Machine-learning estimates, not calculations

{"formula": "Ti5Se4(100) (I4/m)/HfW2(111) (Fd-3m) junction", "xc": "ML-predicted r²SCAN+rVV10", "work of separation [J/m²]": 2.23}
{"formula": "LaRh(001) (Cmcm)/SnWO4(010) (Pnna) junction", "xc": "ML-predicted r²SCAN+rVV10", "remark": "this method failed a lab check: work of separation", "work of separation [J/m²]": 1.5}
{"formula": "TaAs2(20-1) (C2/m)/Nb5Se4(110) (I4/m) junction", "xc": "ML-predicted r²SCAN+rVV10", "work of separation [J/m²]": 1.73}
{"formula": "LaSb(100) (Fm-3m)/BPO4(100) (I-4) junction", "xc": "ML-predicted r²SCAN+rVV10", "remark": "this method failed a lab check: work of separation", "work of separation [J/m²]": 0.39}
{"formula": "Pt2Ge(11-21) (P-62m)/Mg(10-11) (P63/mmc) junction", "xc": "ML-predicted r²SCAN+rVV10", "work of separation [J/m²]": 2.88}
{"formula": "Y3Ge5(001) (Fdd2)/TmTl(110) (Pm-3m) junction", "xc": "ML-predicted r²SCAN+rVV10", "work of separation [J/m²]": 1.81}
{"formula": "BiTi8O7(010) (Cmmm)/Co2FeAl(100) (Fm-3m) junction", "xc": "ML-predicted r²SCAN+rVV10", "work of separation [J/m²]": 3.29}
{"formula": "SrAg5(10-10) (P6/mmm)/HfRu(110) (Pm-3m) junction", "xc": "ML-predicted r²SCAN+rVV10", "work of separation [J/m²]": 2.44}
{"formula": "Cu(110) (Fm-3m)/VN(100) (Fm-3m) junction", "xc": "ML-predicted r²SCAN+rVV10", "work of separation [J/m²]": 2.03}
{"formula": "Pbam Y4C5(010) on P63/mmc Zr(0001)", "xc": "ML-predicted r²SCAN+rVV10", "work of separation [J/m²]": 3.63}
{"formula": "I4/mmm Pa(110) on I41/a CaZnF4(101)", "xc": "ML-predicted r²SCAN+rVV10", "remark": "this method failed a lab check: work of separation", "work of separation [J/m²]": 2.68}
{"formula": "Pmmn Ag3Sn(001) on Cmcm CaAg(111)", "xc": "ML-predicted r²SCAN+rVV10", "work of separation [J/m²]": 1.65}
{"formula": "Pt2Ge3(201) (Pnma)/Cu(110) (Fm-3m) junction", "xc": "ML-predicted r²SCAN+rVV10", "work of separation [J/m²]": 2.77}
{"formula": "TaAs(103) (I41md)/V3Ge(100) (Pm-3n) junction", "xc": "ML-predicted r²SCAN+rVV10", "work of separation [J/m²]": 3}
{"formula": "Pnma Ni2Si(101) on F-43m BN(110)", "xc": "ML-predicted r²SCAN+rVV10", "remark": "this method failed a lab check: work of separation", "work of separation [J/m²]": 1.68}
{"formula": "RuO2(110) (P42/mnm)/CoSi(110) (P213) junction", "xc": "ML-predicted r²SCAN+rVV10", "work of separation [J/m²]": 2.57}
{"formula": "Th(110) (Fm-3m)/PtGe(001) (Pnma) junction", "xc": "ML-predicted r²SCAN+rVV10", "work of separation [J/m²]": 3.53}
{"formula": "FePt(100) (P4/mmm)/TaNi3(010) (Pmmn) junction", "xc": "ML-predicted r²SCAN+rVV10", "work of separation [J/m²]": 4.61}
{"formula": "Im-3m Mo(111) on Cmcm LaRh(010)", "xc": "ML-predicted r²SCAN+rVV10", "work of separation [J/m²]": 2.74}
{"formula": "film of Sb(0001) on BaO(110)", "xc": "ML-predicted r²SCAN+rVV10", "remark": "this method failed a lab check: a work of adhesion's change between two substrates", "work of separation [J/m²]": 0.7}
{"formula": "P63/mmc Dy(0001) on Fd-3m HfMo2(111)", "xc": "ML-predicted r²SCAN+rVV10", "work of separation [J/m²]": 3.79}
{"formula": "LaGa2(0001) (P6/mmm)/Sb2S3(100) (Pnma) junction", "xc": "ML-predicted r²SCAN+rVV10", "remark": "this method failed a lab check: work of separation", "work of separation [J/m²]": 2.45}
{"formula": "YMg(111) (Pm-3m)/ZrTe2(0001) (P-3m1) junction", "xc": "ML-predicted r²SCAN+rVV10", "work of separation [J/m²]": 1.63}
{"formula": "ErMg(110) (Pm-3m)/Ta3N5(001) (Cmcm) junction", "xc": "ML-predicted r²SCAN+rVV10", "remark": "this method failed a lab check: work of separation", "work of separation [J/m²]": 3.28}
{"formula": "film of Cu(111) on C-ended Ti3AlC(001)", "xc": "ML-predicted r²SCAN+rVV10", "remark": "this method has passed no lab check, and failed one on pairs that react", "work of separation [J/m²]": 2.84}
{"formula": "CoSn2(101) (I4/mcm)/NaF(100) (Fm-3m) junction", "xc": "ML-predicted r²SCAN+rVV10", "remark": "this method failed a lab check: work of separation", "work of separation [J/m²]": 0.26}
{"formula": "Y2BiO2(001) (I4/mmm)/Cr(100) (Im-3m) junction", "xc": "ML-predicted r²SCAN+rVV10", "work of separation [J/m²]": 2.06}
{"formula": "BaO2(001) (I4/mmm)/KMgF3(110) (Pm-3m) junction", "xc": "ML-predicted r²SCAN+rVV10", "work of separation [J/m²]": 0.5}
{"formula": "P21/c Pt5Se4(001) on I41/amd WB(001)", "xc": "ML-predicted r²SCAN+rVV10", "work of separation [J/m²]": 1.95}
{"formula": "Ti2InN(0001) (P63/mmc)/YPd3(110) (Pm-3m) junction", "xc": "ML-predicted r²SCAN+rVV10", "work of separation [J/m²]": 4.34}
{"formula": "Pt3Si(11-1) (C2/m)/MnAs(10-10) (P63/mmc) junction", "xc": "ML-predicted r²SCAN+rVV10", "work of separation [J/m²]": 2.29}
{"formula": "SrSn2As2(0001) (R-3m)/KNdS2(0001) (R-3m) junction", "xc": "ML-predicted r²SCAN+rVV10", "remark": "this method failed a lab check: work of separation", "work of separation [J/m²]": 0.33}